Estimated by a model fitted to DFT

crystal	case	functional	remark	result
magnesium oxide	complex formed by the Be interstitial and the vanadium interstitial	estimated HSE06 hybrid DFT	-	binding energy (positive if they attract) (Be_i(+2) + vanadium_i(+2) → Be_i–vanadium_i(+4)) -1.21 eV
bixbyite In2O3	+1 state of H on interstitial sites	ML-predicted r2SCAN	-	long-range migration barrier 0.84 eV
SiGe, ordered as zinc blende (the real alloy is random)	Pt on Ge's site next to interstitial Fe	ML-predicted HSE06	shallow levels aren't counted	ε(+1/0) measured down from the conduction band edge 0.79 eV
diamond	interstitial Pd atoms in the +1 charge state	estimated r2SCAN	-	hopping barrier for long-range diffusion 2.69 eV